Output of a DFT surrogate for materials that may not exist

Compound; Method; Remark; Unrelaxed W_sep [J/m2]
a-HfSiO4 with a crystalline HfC overlayer; ML-DFT (r2SCAN); a learned potential made the glass; 1.2